Surrogate-model predictions

When the B_Al-Mn_i pair in wurtzite AlN is calculated with ML-HSE06, the binding energy (positive if they attract) (B_Al(0) + Mn_i(0) → B_Al–Mn_i(0)) is 1.04 eV.
When Cd substituting for Zr adjacent to Y on the Zr sublattice in HfZrO4 (Pc) (an ordered alloy) is calculated with ML-estimated HSE06, the binding energy when E_F lies at the host's own trapped hole's level is 0.54 eV.
We ran ML-HSE06 on a nearest-neighbor pair of a V_B vacancy and a cadmium atom occupying a boron site in h-BN and found that its neutral complex dissociation energy is 3.85 eV.
We ran estimated HSE06 on the Ga_In-Sn_In complex in zinc-blende InP and found that its binding energy of the neutral pair is 0 eV.
When a single Li atom replacing Zn adjacent to a single C interstitial in zinc-blende ZnSe is calculated with surrogate HSE06, the binding energy of the pair in charge state -1 is 0.41 eV.
When Sr on the Hf sublattice directly beside the Na_Si substitutional defect in hafnon, HfSiO4 is calculated with ML-estimated HSE06, the binding energy associated with Na_Si(-3) + Sr_Hf(-2) → Na_Si–Sr_Hf(-5) is -1.66 eV.
We ran ML-estimated HSE06 on Mn on Hf's site next to O on Hf's site in monoclinic HfO2 and found that its complex binding energy, Mn_Hf(-1) + O_Hf(0) → Mn_Hf–O_Hf(-1) is 0.59 eV.
When F on C's site next to S on C's site in 4H-SiC is calculated with ML-estimated HSE06, the binding energy of the complex formed via F_C(+1) + S_C(+2) → F_C–S_C(+3) is 0.16 eV.
When the nearest-neighbour pair of an extra Cu atom between lattice sites and Cl at a site normally held by O in periclase (MgO) is calculated with ML-HSE06, the binding energy with the Fermi level at the conduction band's bottom is 0.95 eV.
When the nearest-neighbour configuration of Mg at a site normally held by La and the C-on-La substitution in hexagonal La2O3 is calculated with surrogate HSE06, the binding energy associated with C_La(+1) + Mg_La(+1) → C_La–Mg_La(+2) is 1.01 eV.
We ran ML-HSE06 on the Cl_O-Fe_Zr pair in monoclinic ZrO2 (P21/c) and found that its binding energy (positive if they attract) (Cl_O(+2) + Fe_Zr(+1) → Cl_O–Fe_Zr(+3)) is 0.64 eV.
We ran estimated hybrid DFT (HSE06) on Ga-site Sc adjacent to the vanadium interstitial in GaP and found that its complex binding energy ((Sc(Ga)-vanadiumᵢ)⁺² formed from Sc(Ga)⁰ + vanadiumᵢ⁺², energy released on pairing) is 0.25 eV.
We ran ML-predicted HSE06 on Si substituting for N paired with an O atom at an interstitial site in wurtzite GaN and found that its binding energy (positive if they attract) (Si_N(-1) + O_i(0) → Si_N–O_i(-1)) is 0.84 eV.
We ran surrogate HSE06 on the N_As-Sb_Ga pair in cubic GaAs and found that its binding energy of the pair in charge state 0 is 0.74 eV.
We ran ML-predicted HSE06 on a single P atom replacing O immediately neighbouring one Mg atom in place of a host Al atom in θ-Al2O3 and found that its complex binding energy, Mg_Al(+1) + P_O(+4) → Mg_Al–P_O(+5) is 3.58 eV.
We ran ML-HSE06 on a complex of Cd substituting for In and Na replacing a Ga atom in InGaZnO4 (P2/m) (an ordered alloy) and found that its binding energy (positive if they attract) (Cd_In(-1) + Na_Ga(-1) → Cd_In–Na_Ga(-2)) is -0.07 eV.